ML estimates (not simulated directly).

Within ML-r2SCAN, Cu4Ge3Ga (space group P4/mmm) is found to have a Young's modulus of 63 GPa.
AgRu3 (space group R-3m) was studied in ML-r2SCAN, where its average interband ε₂ between 800 and 2500 nm equals 72.0.
LaYGe4 (space group P4/mmm) was studied in ML-r2SCAN, where its hyperbolic bandwidth equals 0.000 eV.
Rb5LaTl3Br9Cl6 (space group P21) was studied in ML-r²SCAN+rVV10 shifted to the HSE06 gap, where its optical anisotropy Δn in the long-wavelength limit equals 0.073.
Within ML-r²SCAN+rVV10, TiN(001) on YAlO3(001) (orthorhombic perovskite structure) is found to have an interfacial spacing d of 2.03 Å.
Within ML-r²SCAN+rVV10 with HSE06 band edges, RbNdS2(0001) on a TiNiSn(110) substrate (remark: 4f levels left out) is found to have a barrier height for electrons going from TiNiSn to RbNdS2 of 2.56 eV.
BaBiF5 (space group C2/c) was studied in ML-r²SCAN+U shifted to the HSE06 gap, where its optical anisotropy Δn in the long-wavelength limit equals 0.0269.
Hf3VN (space group Pmmm) was studied in ML-r2SCAN, where its ρ × λ (worst axis) equals 35.9 ×10⁻¹⁶ Ω m².
Within ML-r2SCAN, Pm6AlGaS12 (space group Cmc21) is found to have a wavenumber ν̃ of the most intense IR line of 235 1/cm.
Within ML-r2SCAN, ZrTi2 (space group P6/mmm) is found to have an average volume per atom of 19.5 A^3/atom.
Li2NiGaF7 (space group Imma) was studied in ML-r²SCAN+U, where its CB1–CB2 separation within the CBM spin channel equals 0.15 eV.
KTi3S4 (space group P-3m1) was studied in ML-r2SCAN, where its total DOS at the Fermi energy equals 0.419 per eV per atom.
Within ML-r2SCAN, BaPd2Al5 (space group Immm) is found to have a VLT (10 nm film) of 28.1 %.
Within ML-r2SCAN, LaYErGa (space group F-43m) is found to have an imaginary part of the dielectric constant due to interband transitions at 1.5 eV of 31.1.
Within ML-r2SCAN, MgAuF4 (space group P-1) is found to have a ∂Eg/∂p of 4 meV/GPa.
BeCdOsO5 (space group I-4m2) was studied in ML-r2SCAN, where its ΘCW equals -107 K.
Cu2IrCl8 (space group Cm) was studied in ML-r²SCAN+U+rVV10 shifted to the HSE06 gap, where its birefringence value (Δn) at λ = 589 nm equals 0.92.
Within ML-r2SCAN, In2GaSn6Au3 (space group P-4m2) is found to have a lightness (L*) of 88.8.
Within ML-r²SCAN+rVV10, CaY2Ta2Se3S6 (space group P2_12_12) is found to have a heat of formation with spin-orbit effects included of -1.70 eV per atom.
Ba4NdMn3O12 (space group R-3m) was studied in ML-r²SCAN+U, where its mean vibrational frequency equals 294 1/cm.
Within ML-r2SCAN, BaAuZn2 (space group R-3m) is found to have a lowest principal unscreened plasma frequency of 2.67 eV.
Within ML-r²SCAN+rVV10, AgCu2PS4(010) on top of Bi2TeO6(010) is found to have a shortest interatomic distance across the interface of 1.98 Å.
Within ML-r2SCAN, NbAlV6Re3Mo3 (space group P4/mmm) is found to have an imaginary part of the relative permittivity at 633 nm of 29.9.
Within ML-r²SCAN+U shifted to the HSE06 gap, MgV8CoO12 (space group P-1) is found to have a birefringence value (Δn) at λ = 589 nm of 0.80.
Within ML-r2SCAN, Ir6RhIn (space group P4/mmm) is found to have a VLT (10 nm film) of 11.1 %.
Ba3OPo2 (space group Pnma) was studied in ML-r²SCAN+rVV10, where its ZPVE equals 19.9 meV atom⁻¹.
Within ML-r2SCAN, Tb2Mg2ZrGe2O11 (space group C2/m) (at 300 K) is found to have an isochoric heat capacity per unit volume of 2.52 MJ/(m³ K).
Ta2Mn2CuO8 (space group R3) was studied in ML-r²SCAN+U, where its TD equals 404 K.
Within ML-HSE06, the (031) surface of Y4Hf3O12 (space group P-1) (from the bulk band edges) is found to have an EA of 1.21 eV.
Ni3RuSe8 (space group P2/m) was studied in ML-r2SCAN, where its Young's modulus equals 99 GPa.
YGa2(0001) on top of Cr(111) was studied in ML-r²SCAN+rVV10, where its V_CPD equals 0.46 eV.
Within ML-r²SCAN shifted to the HSE06 gap, Li6Ba3Nb2O11 (space group Cmcm) is found to have an ideal solar cell efficiency for a 0.5 μm thick absorber with direct absorption only of 0.0 %.